Surrogate-model predictions

- BaSrTi₂O₆(110) [perovskite (100)]/Ar(100): estimated r2SCAN+rVV10 work of interfacial separation 0.16 J/m²
- PtGe₂(110)/TaAs(101): estimated r2SCAN+rVV10 work of interfacial separation 2.21 J/m²